Compound; Theory; Remark; Conduction band offset (CBO, the insulator minus the semiconductor) [eV]
amorphous Y0.9Ge0.1O1.55 on 4H-SiC; ML-r2SCAN with hybrid band edges; "a learned potential made the glass; this method failed a lab check"; 0.04
gallium nitride with an amorphous Y0.8Si0.2O1.6 overlayer; ML-r2SCAN with hybrid band edges; "a learned potential made the glass; this method failed a lab check"; 1.99
SiGe3 with an amorphous Ti0.7Si0.3O2 overlayer; ML-r2SCAN with hybrid band edges; "a learned potential made the glass; this method failed a lab check"; 1.21
silicon with an amorphous Si0.6Ca0.4O1.6 overlayer; ML-r2SCAN with hybrid band edges; "a learned potential made the glass; this method failed a lab check"; 2.28
amorphous Ti0.6Al0.4O1.8 on monolayer WSe2; ML-r2SCAN with hybrid band edges; "a learned potential made the glass; this method failed a lab check"; 0.05
gallium nitride with an amorphous Si0.8Ta0.2O2.1 overlayer; ML-r2SCAN with hybrid band edges; "a learned potential made the glass; this method failed a lab check"; 2.84
4H-SiC with an amorphous Zr0.9Ti0.1O1.22N0.52 overlayer; ML-r2SCAN with hybrid band edges; "a learned potential made the glass; this method failed a lab check"; -0.47
gallium nitride with an amorphous La0.5Sm0.5O1.29N0.14 overlayer; ML-r2SCAN with hybrid band edges; "a learned potential made the glass; this method failed a lab check; 4f levels left out"; 1.18
gallium nitride with an amorphous Ga0.6Ta0.4O1.9 overlayer; ML-r2SCAN with hybrid band edges; "a learned potential made the glass; this method failed a lab check"; 1.47
gallium nitride with an amorphous Pr0.7B0.3O1.5 overlayer; ML-r2SCAN with hybrid band edges; "a learned potential made the glass; this method failed a lab check; 4f levels left out"; 2.03
amorphous Hf2La2O7 on AlGaAs2; ML-r2SCAN with hybrid band edges; "a learned potential made the glass; this method failed a lab check"; 1.40
gallium arsenide with an amorphous Sc0.8Ba0.2O1.4 overlayer; ML-r2SCAN with hybrid band edges; "a learned potential made the glass; this method failed a lab check"; 2.00